Surrogate-model predictions

{"compound": "HoHg(110) on HfIr3(100)", "method": "ML-estimated r²SCAN+rVV10", "work of separation [J/m²]": 4}